| crystal | symmetry | case | functional | remark | result |
|---|---|---|---|---|---|
| Mg5Ni3Pt3Au6 | P321 | - | ML-DFT-r2SCAN | - | predicted band gap 0.0 eV |
| Dy5Se7 | C2/m | (001) surface | ML-r2SCAN+rVV10 | - | work function 4.0 eV |
| stack of two Ta2S monolayers | - | - | ML-r2SCAN+rVV10 | this method failed a lab check | work of separation W_sep 0.62 J m-2 |
| GdPdIr4 | F-43m | - | ML-DFT-r2SCAN | - | elastic shear modulus 92 GPa |
| In0.6875Al0.3125As0.75P0.25/InAs1−xPx (x = 0.75) interface (substrate: GaAs(001)) | - | - | ML-HSE06+SOC | this method failed a lab check | VBO (In0.6875Al0.3125As0.75P0.25 relative to InAs0.25P0.75) 0.1 eV |
| Gd2H2KS2 | P4mm, No. 99 | S vacancy migration, path: the easiest | ML-r2SCAN on a learned potential's paths | - | E_mig 1.9 eV |
| Fm-3m PtIn2(110)/Fm-3m CaO(100) junction, coincidence cell 2 | - | - | ML-r2SCAN+rVV10 | this method failed a lab check | W_sep 0.6 J m-2 |
| BaPt(210) slab | Pnma, No. 62 | - | ML-DFT-r2SCAN | - | work function 2.6 eV |
| Ni2Ag2Rh5 | I4/mmm | (109) surface | ML-DFT-r2SCAN | - | work function 4.8 eV |
| AgSb2Te4 | Fd-3m, No. 227 | V_{Ag}^{×}, Ag-rich | ML-r2SCAN+rVV10 | - | ΔEf 0.5 eV |
| AgF4LiO4V2 | P2/c, No. 13 | - | ML-DFT-r2SCAN | without LO-TO splitting | highest-frequency Γ mode without LO–TO splitting 951 cm-1 |
| SrGeO3/AgNbxSb1−xO3 (x = 0.75) interface (substrate: KTa0.5Nb0.5O3(001)) | - | - | an ML model of a dielectric-dependent hybrid+SOC | this method failed a lab check | CBO (AgNb0.75Sb0.25O3 relative to SrGeO3) 0.8 eV |
| Bi8Ga7Zn | F-43m, No. 216 | - | ML-r2SCAN+rVV10 | - | heat of formation 0.0 eV/atom |
| Ge6Ir7Ni8Zn6 | R32, No. 155 | - | ML-DFT-r2SCAN | - | elastic shear modulus 61 GPa |
| CoIn2 deposited on Si(001) | - | - | ML-r2SCAN with HSE06 band edges | this method failed a lab check | Schottky barrier Φn 0.6 eV |
| stack with a mixed oxide of aluminum (50%) and uranium (50%) between amorphous SiO2 and amorphous HfO2 | - | - | ML-DFT-r2SCAN | a learned potential made the glass; this method failed a lab check; the HfO2 is largely crystalline | ΔVth -0.01 V |
| Fm-3m Al(100)/Pm-3m LaAlO3(110) junction | - | - | ML-r2SCAN+rVV10 | this method failed a lab check | W_sep 1.2 J m-2 |
| HfN2Sr(10-10) slab | P63/mmc, No. 194 | - | ML-DFT-r2SCAN | - | ionisation energy 2.7 eV |
| amorphous zinc germanium magnesium oxide (Ge/(Zn+Ge+Mg) = 0.11, Mg/(Zn+Ge+Mg) = 0.08) | - | - | ML-r2SCAN+rVV10 | a learned potential made the glass | volumetric mass density 5.2 g/cm3 |
| ordered Na1.5Li0.5NpN3 | C2/m, No. 12 | - | ML-DFT-r2SCAN | without LO-TO splitting | highest-frequency Γ mode without LO–TO splitting 764 cm-1 |
| a-Zn-In-Ga-O (cation ratio Zn:In:Ga = 48:38:14) | - | - | ML-DFT-r2SCAN | a learned potential made the glass | zero-frequency dielectric constant 14 |
| a-ZrTaBaOx (Zr:Ta:Ba = 56:40:4) | - | - | ML-r2SCAN+rVV10 | a learned potential made the glass | volumetric mass density 6.6 g/cm3 |
| W(110) on C(111) (diamond structure) | - | - | ML-r2SCAN+rVV10 with HSE06 band edges | - | Schottky barrier Φn 4.1 eV |
| Ni | - | isolated Hf solute atom | ML-DFT-r2SCAN | - | enthalpy of solution from the pure element -1.0 eV |
| Mo3Si4 | I4/mmm, No. 139 | - | ML-DFT-PBEsol | - | ρ(300 K) 25 micro-ohm cm |
| GeTeCl2 | R-3m | (10-10) surface, from the bulk band edges | ML-r2SCAN+rVV10 | - | ionisation energy 6.3 eV |
| Ti3Rh5 deposited on CdSe(0001) | - | - | ML-r2SCAN with HSE06 band edges | this method failed a lab check | Schottky barrier Φn -0.3 eV |
| Pt3Zn deposited on BAs(110) | - | - | ML-DFT-r2SCAN | - | γ_int 0.7 J m-2 |
| interface between a-Nb0.7Y0.3O2.2 and GaN | - | - | ML-r2SCAN with hybrid band edges | a learned potential made the glass; this method failed a lab check | CBO (Nb0.7Y0.3O2.2 relative to GaN) 1.0 eV |
| PaGe | P63/mmc | (10-10) surface | ML-RPBE | - | OH adsorption energy (RPBE) -1.5 eV |
| a-Si–As–Te (9 at.% Si, 30 at.% As and 61 at.% Te) | - | - | ML-DFT-r2SCAN | a learned potential made the glass | zero-frequency dielectric constant 21 |
| Cu4Sc3Sn4(001) slab | Immm, No. 71 | - | ML-DFT (LDA) | - | surface energy γ 1.4 J m-2 |